Properties predicted by machine learning for known or invented materials (not simulated directly).

Task: estimate the ML-r2SCAN+rVV10 with HSE06 band edges result for the monolayer Bi2Se3/CoSi2(111) interface (remark: this method failed a lab check).
Answer: electron barrier -0.55 eV

Q: What does ML-r²SCAN give for HfMo3Co4 (Pmmm)?
A: The shear modulus is 88 GPa.

Task: estimate the ML-r2SCAN+rVV10 result for the (0001) surface of SnCa3Sr3S8 (R-3m).
Answer: ionization potential 4.74 eV

Q: What does ML-r2SCAN+rVV10 give for C9H9ClGd2O4 (P-1)?
A: The hole mass is 8.9 m_e.